Estimated by a model fitted to DFT

hexagonal NbN (10-12) on tetragonal Cu2ZnSiTe4 (110)
functional: ML-estimated r²SCAN+rVV10
remark: this method failed a lab check: work of separation
work of separation per unit area: 2.67 J m-2

Pnma Ru2Si(001) on Fm-3m Rh(100)
functional: ML-estimated r²SCAN+rVV10
work of separation per unit area: 4.82 J m-2

Pt (111)/SiC (110) (zinc blende type) interface
functional: ML-estimated r²SCAN+rVV10
remark: this method failed its lab check
interface separation energy: 4.16 J m-2

P63/mmc Lu(0001) on P-6m2 WN(10-12)
functional: ML-estimated r²SCAN+rVV10
work of separation per unit area: 3.95 J m-2